Throughout this document, values are a machine-learned model's estimates of what the named functional would produce, not calculations or measurements. Some random noise has been added.

Checked the ML-estimated hybrid DFT (HSE06) binding energy E_b (neutral pair from neutral constituents, energy released on pairing) for the Sr-Al pair (Sr_In–Alᵢ) in CuAu-I ordered In₀.₅Ga₀.₅As (atomically ordered alloy) and got 1.9 eV.
Using ML-estimated hybrid DFT (HSE06), we find that the association energy (positive means attraction) for neutral pair from neutral constituents for the Au–vacancy complex (Au(Zn)–V(Ga)) in InGaZnO4 (indium gallium zinc oxide) (P2/m, ordered mixed crystal) is 2.12 eV.
The ML-estimated DFT (r2SCAN) result for the relaxed work of separation of iridium(111)/titanium nitride (110) (rock salt structure) with a sheet density of 6.3e14 F atoms per cm² between film and substrate (remark: not checked against measurements) is 0.0 J/m2.
Property: complex binding energy (neutral pair from neutral constituents, > 0 is attractive); system: F in an interstitial position complexed with Pd in an interstitial position in 4H-SiC (P6_3mc); ML-estimated hybrid DFT (HSE06) value: 3.31 eV.
For the E_b for neutral pair from neutral constituents (positive if bound) for a pair made of interstitial H and substitutional La (H_i–La_Si) in diamond cubic silicon, the ML-estimated hybrid DFT (HSE06) value is about 2.38 eV.
System: the F_i-P_Ge associate in zinc-blende Si0.5Ge0.5 (an ordered alloy); functional: ML-estimated hybrid DFT (HSE06); binding energy of the complex (neutral pair from neutral constituents, positive = bound): 1.82 eV.
Turning to a substitutional In atom at an interface site in the a-SnO2/silicon(001) stack (remark: an idealized interface; a learned potential made the glass), the ML-estimated DFT (r2SCAN) segregation energy (minimum dopant energy over interface sites minus its energy within the semiconductor) amounts to 0.2 eV.
This section concerns Be substituting for Ge at the boundary between germanium(110) and a film of niobium-germanium (A15) (remark: an idealized interface), whose interfacial segregation energy (energy at the preferred interface site, taking the semiconductor interior as zero) in ML-estimated DFT (r2SCAN) is -1.20 eV.
In the ML-estimated DFT (r2SCAN) description of a single Ti interstitial placed at the HfRh3-on-silicon(111) interface (remark: an idealized interface), the bulk-to-interface segregation energy is -2.3 eV.
Density functional theory with ML-estimated hybrid DFT (HSE06) puts the Eb (neutral pair from neutral constituents, > 0 is attractive) for Fe_Ge–Ag_i in germanium at 1.6 eV.
According to ML-estimated hybrid DFT (HSE06), the binding energy (positive if they attract) (between neutral defects) for Si-site W complexed with an interstitial Cu atom (W(Si)–Cu(i)) in zinc-blende Si0.5Ge0.5 (an ordered alloy) equals 1.41 eV.
ML-estimated DFT (r2SCAN) relaxed work of separation (impurity left on the energetically preferred surface) for the ruthenium(0001)/B-terminated zirconium diboride (0001) (aluminium diboride structure) interface with B impurities at 1.0e15 cm⁻² (remark: not checked against measurements): 3.4 J/m2.
Next is a single F interstitial at the buried interface of thallium (hcp)-covered germanium(110) (remark: an idealized interface), where ML-estimated DFT (r2SCAN) puts the segregation energy (dopant energy at the best interface site minus that inside the semiconductor) at -1.5 eV.
Going by ML-estimated hybrid DFT (HSE06), the association energy (positive means attraction) for neutral pair from neutral constituents for Ag on B's site next to interstitial O in BN (F-43m) should be about 1.14 eV.
